Output of a DFT surrogate (not first-principles results).

Task: estimate the ML model of a learned potential result for amorphous Mg53As34Ti13 oxynitride with 19% N.
Answer: mass density 3.66 g/cm³

Task: estimate the ML model of a learned potential result for amorphous Si–Ti–O–N (29.8 at.% Si, 4.8 at.% Ti, 57.5 at.% O and 7.8 at.% N).
Answer: mass density 2.42 g/cm³

Task: estimate the ML model of a learned potential result for amorphous GaTeSe (atomic ratio Ga:Te:Se = 5:14:81).
Answer: mass density 4.44 g/cm³

Task: estimate the ML model of a learned potential result for amorphous GaGeAsSe (atomic ratio Ga:Ge:As:Se = 6:10:26:58).
Answer: mass density 4.26 g/cm³